Estimates for ideal, clean interfaces

{"formula": "cubic sodium(110)/orthorhombic platinum silicide (100) junction", "xc": "ML-predicted r2SCAN+rVV10", "work of separation [J/m²]": 1.66}
{"formula": "cubic NdHg(110)/cubic PrPt2(110) junction", "xc": "ML-predicted r2SCAN+rVV10", "work of separation [J/m²]": 2.76}
{"formula": "Fm-3m Al(111) on Fm-3m LaSb(100)", "xc": "ML-predicted r2SCAN+rVV10", "work of separation [J/m²]": 1.04}
{"formula": "hexagonal titanium(0001)/monoclinic dicopper tin trisulfide (010) junction", "xc": "ML-predicted r2SCAN+rVV10", "remark": "this method failed a lab check: work of separation", "work of separation [J/m²]": 3.47}
{"formula": "hexagonal Ta3AlC2(0001)/monoclinic indium germanate (110) junction", "xc": "ML-predicted r2SCAN+rVV10", "remark": "this method failed a lab check: work of separation", "work of separation [J/m²]": 3.27}
{"formula": "cubic trichromium silicide (110)/rhombohedral bismuth(01-12) junction", "xc": "ML-predicted r2SCAN+rVV10", "work of separation [J/m²]": 3.11}
{"formula": "Fm-3m TbN(100) on F-43m GaP(100)", "xc": "ML-predicted r2SCAN+rVV10", "work of separation [J/m²]": 1.35}
{"formula": "film of calcium(111) on lanthanum phosphate (001) (monazite structure)", "xc": "ML-predicted r2SCAN+rVV10", "remark": "this method failed a lab check: a work of adhesion's change between two substrates", "work of separation [J/m²]": 1.02}
{"formula": "cubic Co2MnSi(110)/rhombohedral RbLaS2(10-11) junction", "xc": "ML-predicted r2SCAN+rVV10", "remark": "this method failed a lab check: work of separation", "work of separation [J/m²]": 0.85}
{"formula": "cubic gallium phosphide (110)/tetragonal K2MgH4(001) junction", "xc": "ML-predicted r2SCAN+rVV10", "work of separation [J/m²]": 0.47}
{"formula": "cubic PaIr3(100)/tetragonal Ca4Sb2O(001) junction", "xc": "ML-predicted r2SCAN+rVV10", "remark": "this method failed a lab check: work of separation", "work of separation [J/m²]": 2.15}
{"formula": "Pnma CoB(001) on P63/mmc Zn(0001)", "xc": "ML-predicted r2SCAN+rVV10", "work of separation [J/m²]": 2.82}
{"formula": "orthorhombic BaPd(010)/cubic palladium diarsenide (110) junction", "xc": "ML-predicted r2SCAN+rVV10", "work of separation [J/m²]": 1.56}
{"formula": "Fm-3m Al(110) on Cmcm V2B3(111)", "xc": "ML-predicted r2SCAN+rVV10", "work of separation [J/m²]": 2.62}
{"formula": "cubic bismuth iridate (110)/rhombohedral RbHoO2(10-14) junction", "xc": "ML-predicted r2SCAN+rVV10", "remark": "this method failed a lab check: work of separation", "work of separation [J/m²]": 1.39}
{"formula": "cubic thorium(100)/cubic strontium fluoride (111) junction", "xc": "ML-predicted r2SCAN+rVV10", "remark": "this method failed a lab check: work of separation", "work of separation [J/m²]": 0.68}